Machine-learning estimates, not calculations

monoclinic HfO$_{2}$ (space group P2$_{1}$/c), Se–vacancy pair moving on the O sublattice, charge state 0
functional: surrogate r2SCAN
migration barrier: 3.26 eV

bixbyite In$_{2}$O$_{3}$, N$_{\mathrm{i}}$-Si$_{\mathrm{In}}$
functional: ML-HSE06
remark: shallow levels aren't counted
donor level (1+/0) below E$_{c}$: 0.71 eV